Surrogate-model predictions

* hexagonal Ti$_{2}$AlC(0001)/trigonal La$_{2}$O$_{2}$S(0001): ML-r²SCAN+rVV10 (remark: this method failed a lab check: work of separation) work of separation W$_{sep}$ 2 J m-2
* fcc Au(111)/hcp Er(0001): ML-r²SCAN+rVV10 work of separation W$_{sep}$ 3.66 J m-2